Surrogate-model predictions

We ran ML-estimated r2SCAN+rVV10 on ScSi(111) (Cmcm) deposited on MgI2(0001) (P-3m1) (remark: this method failed a lab check: work of separation) and found that its separation work is 0.3 J/m^2.
When Pd(110) (Fm-3m) deposited on TiB(001) (Pnma) is calculated with ML-estimated r2SCAN+rVV10, the separation work is 4.8 J/m^2.
When Mg3Sb2(01-11) (P-3m1) deposited on KNdTe2(10-11) (R-3m) is calculated with ML-estimated r2SCAN+rVV10, the separation work is 0.7 J/m^2.
When Tm(0001) (P63/mmc) deposited on HfTe2(0001) (P-3m1) is calculated with ML-estimated r2SCAN+rVV10, the separation work is 1.8 J/m^2.
We ran ML-estimated r2SCAN+rVV10 on TiSb2(110) (I4/mcm) deposited on VB2(10-11) (P6/mmm) and found that its separation work is 2.1 J/m^2.
When YNi2(100) (Fd-3m) deposited on TiC(100) (Fm-3m) is calculated with ML-estimated r2SCAN+rVV10, the separation work is 2.9 J/m^2.
When R-3c Ni3C(10-14) on F-43m GaN(100) is calculated with ML-estimated r2SCAN+rVV10 (remark: this method failed a lab check: work of separation), the separation work is 4.1 J/m^2.
When VIr3(110) (Pm-3m) deposited on Ag2F(10-10) (P-3m1) is calculated with ML-estimated r2SCAN+rVV10, the separation work is 2.5 J/m^2.
When Pt3Sn(111) on SnO2(100) (rutile structure) is calculated with ML-estimated r2SCAN+rVV10 (remark: this method failed a lab check: a work of adhesion's change between two substrates), the ideal work of separation (W_sep) is 1.3 J/m^2.
When FeAl3Si2(001) (Pbcn) deposited on PrOCl(001) (P4/nmm) is calculated with ML-estimated r2SCAN+rVV10 (remark: this method failed a lab check: work of separation), the separation work is 0.6 J/m^2.
When NdCd(110) (Pm-3m) deposited on GdGaO3(001) (Pnma) is calculated with ML-estimated r2SCAN+rVV10 (remark: this method failed a lab check: work of separation), the separation work is 2 J/m^2.
When C(0001) (P63/mmc) deposited on Li(100) (Im-3m) is calculated with ML-estimated r2SCAN+rVV10, the separation work is 0.8 J/m^2.
When V(100) (Im-3m) deposited on Hf3Ge(100) (P42/n) is calculated with ML-estimated r2SCAN+rVV10, the separation work is 4 J/m^2.
We ran ML-estimated r2SCAN+rVV10 on CuGaS2(101) (I-42d) deposited on Ar(111) (Fm-3m) and found that its separation work is 0.1 J/m^2.
When TaO2(100) (P42/mnm) deposited on MoO2(001) (P42/mnm) is calculated with ML-estimated r2SCAN+rVV10, the separation work is 1.4 J/m^2.
When Fm-3m Al(111) on Cmcm Hf3AlN(001) is calculated with ML-estimated r2SCAN+rVV10, the separation work is 2.6 J/m^2.
When FeB(210) (Pnma) deposited on TaN(10-10) (P-6m2) is calculated with ML-estimated r2SCAN+rVV10, the separation work is 2.2 J/m^2.
We ran ML-estimated r2SCAN+rVV10 on CuTe(001) (Pmmn) deposited on Mg(0001) (P63/mmc) and found that its separation work is 0.6 J/m^2.
When MoSi2(001) (I4/mmm) deposited on NiSi2(111) (Fm-3m) is calculated with ML-estimated r2SCAN+rVV10, the separation work is 2.5 J/m^2.
We ran ML-estimated r2SCAN+rVV10 on Cu(111) (Fm-3m) deposited on ZrMo2(100) (Fd-3m) and found that its separation work is 3.5 J/m^2.
When Mg2Sn(111) (Fm-3m) deposited on CdS(0001)A (P63mc) is calculated with ML-estimated r2SCAN+rVV10, the separation work is 1 J/m^2.
We ran ML-estimated r2SCAN+rVV10 on Pbcn Rh2O3(001) on F-43m BeSe(110) and found that its separation work is 1.7 J/m^2.
We ran ML-estimated r2SCAN+rVV10 on Pm-3m ZrRu(110) on P-3m1 BaMg2Sb2(10-11) (remark: this method failed a lab check: work of separation) and found that its separation work is 1.6 J/m^2.
When NbSe2(0001) (P63/mmc) deposited on HfMo2(111) (Fd-3m) is calculated with ML-estimated r2SCAN+rVV10, the separation work is 2.7 J/m^2.
We ran ML-estimated r2SCAN+rVV10 on Sr(111) on CeO2(111) (fluorite structure) (remark: this method failed a lab check: a work of adhesion's change between two substrates) and found that its ideal work of separation (W_sep) is 1.9 J/m^2.
We ran ML-estimated r2SCAN+rVV10 on P63/mmc Ti3Al(10-10) on Pm-3m YbPd(110) and found that its separation work is 3 J/m^2.
We ran ML-estimated r2SCAN+rVV10 on TiSb2(112) (I4/mcm) deposited on AuZn(100) (Pm-3m) and found that its separation work is 1.7 J/m^2.
When Al2O3(11-23) (R-3c) deposited on CaGeN2(110) (I-42d) is calculated with ML-estimated r2SCAN+rVV10, the separation work is 2 J/m^2.
We ran ML-estimated r2SCAN+rVV10 on Pmmm KAuO2(010) on Fm-3m LiF(100) and found that its separation work is 0.2 J/m^2.
We ran ML-estimated r2SCAN+rVV10 on Ca(111) on an InTaO4(010) (wolframite type) substrate (remark: this method failed a lab check: a work of adhesion's change between two substrates) and found that its ideal work of separation (W_sep) is 2.6 J/m^2.
When Cd(0001) on a NiSi2(110) (fluorite type) substrate is calculated with ML-estimated r2SCAN+rVV10 (remark: this method has passed no lab check, and failed one on pairs that react), the ideal work of separation (W_sep) is 1.3 J/m^2.
When C(100) (Fd-3m) deposited on RbAlF4(001) (P4/mbm) is calculated with ML-estimated r2SCAN+rVV10, the separation work is 0.2 J/m^2.